Estimates from a network trained on simulations for known or invented materials (not first-principles results).

Within ML-DFT-r2SCAN, Ni$_{2}$MnPd (I$\bar{4}$m2, tetragonal) is found to have a K$_{0}$ of 173 GPa.
CaYBiSe$_{4}$ (Pnma, orthorhombic) was studied in ML-r²SCAN+rVV10 and HSE06, where its ε$_{inf}$ equals 7.87.
YScNi$_{10}$ (Pmmm, orthorhombic) was studied in ML-DFT-r2SCAN, where its ΔE$_{f}$ equals -0.26 eV/atom.
A (114)-oriented surface of BaFe$_{2}$Si$_{2}$ (I4/mmm, tetragonal) was studied in ML-DFT-r2SCAN, where its r²SCAN adsorption energy of H equals -0.54 eV.
Within ML-r²SCAN and r²SCAN+rVV10, ordered Sr$_{0.25}$Ca$_{0.75}$S (Cmmm, orthorhombic) is found to have an ε$_{inf}$ of 4.53.
Within ML-RPBE, the (11-22) surface of Sc5Al3N (P63/mcm) is found to have a C adsorption energy (RPBE) of 1.21 eV.
Within ML-r²SCAN+rVV10 with HSE06 band edges, the Sb$_{2}$S$_{3}$(100)/TiS$_{3}$(10$\bar{1}$) heterojunction, fit 2 is found to have a band offset VBM(Sb$_{2}$S$_{3}$) − VBM(TiS$_{3}$) of -0.35 eV.
CdB2O2(OH)4 (C2/c) was studied in ML-DFT-r2SCAN, where its G equals 35.8 GPa.
the a-Al$_{2}$O$_{3}$/Re$_{3}$Zr interface was studied in ML-DFT-r2SCAN (remark: a learned potential made the glass), where its unrelaxed work of separation equals 2.88 J/m².
Within ML-r²SCAN+rVV10, In$_{0.73}$Mg$_{0.2}$Ge$_{0.07}$O$_{1.44}$ glass (remark: a learned potential made the glass) is found to have a formation energy per atom of -1.96 eV/atom.
Y$_{5}$Zn$_{5}$CuRu$_{2}$Pt$_{2}$ (P$\bar{6}$2m, hexagonal) was studied in ML-DFT-r2SCAN, where its G equals 33.3 GPa.
the TaB(010)/BeSe(100) interface was studied in ML-r²SCAN+rVV10 with HSE06 band edges (remark: this method failed a lab check), where its n-SBH equals 1.60 eV.